# Estimates from a network trained on simulations for possibly hypothetical materials

Calculations on orthorhombic Ir2Mn2NbO12Ti2 (Ima2) with ML-r2SCAN+U shifted to the HSE06 gap yield an onset of direct absorption at 10 per μm of 1.93 eV.
Calculations on SrMnF4 (I4/mcm) with ML-r2SCAN+U yield a distance to the next valence band of its spin of 0.006 eV.
Calculations on monoclinic Be2P2S6 (P2_1) with ML-r2SCAN+rVV10 and r2SCAN yield a mean longitudinal polar phonon of 59.2 meV.
With ML-r2SCAN meta-GGA, we obtain for orthorhombic AlP2Ru3 (Pmc2_1) a largest spin moment within a sphere of 0.35 μB.